# Estimates from a network trained on simulations for possibly hypothetical materials (not first-principles results)

Zn₄SiN₄ (P2₁/m)
functional: ML-r²SCAN
K_0: 159 GPa

MgCuSnAu (Cmcm)
functional: ML-r²SCAN
K_0: 86 GPa

Hf5Mg3Bi3Te4 (R-3m)
functional: ML-r²SCAN
K_0: 63 GPa

C₃H₃NO₂S₂ (P2₁/c)
functional: ML-r2SCAN+rVV10
K_0: 14.1 GPa

Mg₄TcNi₂Sn₂O₁₂ (C2/c)
functional: ML-r2SCAN+U
K_0: 161 GPa

CaZnInTe₂As (Cc)
functional: ML-r2SCAN+rVV10
K_0: 39.1 GPa

SrAgAs (I4₁md)
functional: ML-r2SCAN+rVV10
K_0: 57 GPa

Li3Zn2SbTe6 (R-3c)
functional: ML-r2SCAN+rVV10
K_0: 34.7 GPa

Ba₂SrMg₃Zn₃P₆ (P3m1)
functional: ML-r²SCAN
K_0: 59 GPa

La₃HgTe₂ (Amm2)
functional: ML-r2SCAN+rVV10
K_0: 57 GPa

KBa₂NpO₅ (Immm)
functional: ML-r²SCAN
K_0: 71 GPa

Mg₂HgS₃ (Cc)
functional: ML-r²SCAN
K_0: 59 GPa

PbCd2O3 (Pmmn)
functional: ML-r²SCAN
K_0: 66 GPa

VPSe₂S₂ (C2/m)
functional: ML-r2SCAN+rVV10
K_0: 28.8 GPa

La2RhGa6 (P-3m1)
functional: ML-r²SCAN
K_0: 82 GPa

YSc3P4 (Cmmm)
functional: ML-r2SCAN+rVV10
K_0: 102 GPa